Estimates from a network trained on simulations for real and hypothetical materials (not calculations)

| Formula | Space group | Theory | Result |
|---|---|---|---|
| B6O3N4 | P63/m | ML-r2SCAN, quasi-harmonic to first order | mean linear thermal expansion at 300 K by r2SCAN 4.9 10⁻⁶/K |
| K2MgO7V2 | No. 113 | ML-r2SCAN+U | mean linear thermal expansion at 300 K 16.9 ppm/K |
| As14Hf36In2MnRb2 | No. 156 | ML-r2SCAN, quasi-harmonic to first order | mean linear thermal expansion at 300 K by r2SCAN 8.9 10⁻⁶/K |
| HgTe2Zn | No. 13 | ML-r2SCAN, quasi-harmonic to first order | mean linear thermal expansion at 300 K by r2SCAN 13.8 10⁻⁶/K |
| Ba3HfPt3 | No. 115 | ML-r2SCAN | mean linear thermal expansion at 300 K 12.6 ppm/K |
| AgGdO2 | R-3m | ML-r2SCAN, quasi-harmonic to first order | mean linear thermal expansion at 300 K by r2SCAN 3.4 10⁻⁶/K |
| Al4As6Cs3Rb3 | No. 71 | ML-r2SCAN+rVV10 | mean linear thermal expansion at 300 K 20.9 ppm/K |
| CoTa3 | No. 223 | ML-r2SCAN, quasi-harmonic to first order | mean linear thermal expansion at 300 K by r2SCAN 5.9 10⁻⁶/K |
| Co5Ge3P14Zn6 | No. 143 | ML-r2SCAN, quasi-harmonic to first order | mean linear thermal expansion at 300 K by r2SCAN 7.4 10⁻⁶/K |
| Al2Cs2H6O7 | No. 121 | ML-r2SCAN | mean linear thermal expansion at 300 K 22.3 ppm/K |
| Cu15Ga | No. 123 | ML-r2SCAN | mean linear thermal expansion at 300 K 15.3 ppm/K |
| NaCu2NbS4 | Ama2 | ML-r2SCAN+rVV10 | mean linear thermal expansion at 300 K 20.2 ppm/K |
| CrPt2 | No. 191 | ML-r2SCAN, quasi-harmonic to first order | mean linear thermal expansion at 300 K by r2SCAN 9.9 10⁻⁶/K |
| Bi4C3Sc | No. 160 | ML-r2SCAN | mean linear thermal expansion at 300 K 11.5 ppm/K |
| CFO3RbSr | No. 187 | ML-r2SCAN, quasi-harmonic to first order | mean linear thermal expansion at 300 K by r2SCAN 20.2 10⁻⁶/K |
| N4Sr3Y | No. 166 | ML-r2SCAN, quasi-harmonic to first order | mean linear thermal expansion at 300 K by r2SCAN 13.4 10⁻⁶/K |
| Pt3CTe | Pm | ML-r2SCAN | mean linear thermal expansion at 300 K 8.5 ppm/K |
| Ca3YGa4 | P4/mmm | ML-r2SCAN, quasi-harmonic to first order | mean linear thermal expansion at 300 K by r2SCAN 17.4 10⁻⁶/K |
| CsS | No. 8 | ML-r2SCAN, quasi-harmonic to first order | mean linear thermal expansion at 300 K by r2SCAN 29.6 10⁻⁶/K |
| Cl4MoO4Rb8 | No. 8 | ML-r2SCAN | mean linear thermal expansion at 300 K 26.7 ppm/K |
| rhombohedral Lu6O12U | - | ML-r2SCAN, quasi-harmonic to first order | mean linear thermal expansion at 300 K by r2SCAN 7.6 10⁻⁶/K |
| SmMgO3 | R-3c | ML-r2SCAN | mean linear thermal expansion at 300 K 10.6 ppm/K |
| B8MnTbZr | No. 92 | ML-r2SCAN, quasi-harmonic to first order | mean linear thermal expansion at 300 K by r2SCAN 6.1 10⁻⁶/K |
| AlCaO4Y | No. 39 | ML-r2SCAN, quasi-harmonic to first order | mean linear thermal expansion at 300 K by r2SCAN 8.9 10⁻⁶/K |